RaAu2S4 (I41/a); ML-r2SCAN; distance to the next conduction band 0.1 eV
triclinic C12H11IO (P-1); ML-r2SCAN+rVV10; distance to the next conduction band 0.1 eV
monoclinic Sr2PdThO6 (P2_1/c); ML-r2SCAN; distance to the next conduction band 0.0 eV
Ca3Ce2ThN6 (P-31m); ML-r2SCAN; distance to the next conduction band 0.0 eV
monoclinic Ac2IBr3F2 (P2_1); ML-r2SCAN+rVV10; distance to the next conduction band 0.3 eV
Cs3NaSe2 (Ibam); ML-r2SCAN+rVV10; distance to the next conduction band 0.7 eV
monoclinic CsTlO (C2/m); ML-r2SCAN; distance to the next conduction band 0.9 eV
rhombohedral Ba2TeSe (R-3m); ML-r2SCAN+rVV10; distance to the next conduction band 2.2 eV